Estimates from a network trained on simulations for materials that may not exist (not first-principles results)

[ML-r²SCAN+U on a learned potential's paths] calcium nickel sulfide CaNi4S8 (R-3m), migration of the Ca vacancy, ion charge: 2, path: the easiest: migration energy barrier = 1.01 eV
[ML-r²SCAN on a learned potential's paths] MgCu2 intermetallic (I4_1/amd), migration of the Cu vacancy, path: the easiest: migration energy barrier = 0.56 eV